Surrogate-model predictions for possibly hypothetical materials (not calculations):

Calculations on the (121) surface plane of B16Ni3RhTi12Zr4 (space group Immm) with ML-DFT (r2SCAN) yield a surface formation energy of 2.8 J m⁻².
Calculations on BaInO4Y (space group P2_1/c) (at 300 K) with ML-DFT (r2SCAN) yield an isotopically pure κph of 2.6 W m⁻¹ K⁻¹.
With ML-r2SCAN with hybrid band edges, we obtain for amorphous Zr0.9Tb0.1O1.95 on a GaN substrate (remark: a learned potential made the glass; this method failed a lab check; 4f levels left out) an electron barrier height of 1.3 eV.
Calculations on a LaGa2 (0001) contact on Rb2Se (111) with ML-r2SCAN+rVV10 with HSE06 band edges (remark: this method failed a lab check) yield a ΦBn of 0.2 eV.
With ML-r2SCAN with HSE06 band edges, we obtain for the Cu_Be defect in Be2N2Sr (space group I4/mcm) (in the growth that favours it most) (remark: further charges may be stable) an energy of defect formation with the Fermi level at the gap centre of 2.3 eV.
Calculations on the (10-12) surface plane of Ca3LiZn2 (space group P-3m1) with ML-DFT (r2SCAN) yield a work function φ of 2.9 eV.
Calculations on ZnSnP2 (zinc tin phosphide) (space group P-4m2) with ML-DFT (r2SCAN) yield a total (electronic + ionic) dielectric constant of 13.
Calculations on the (11-20) surface plane of AgErS2 (space group R-3m) (from the bulk band edges) with ML-hybrid DFT (HSE06) (remark: 4f levels left out) yield an IP of 5.9 eV.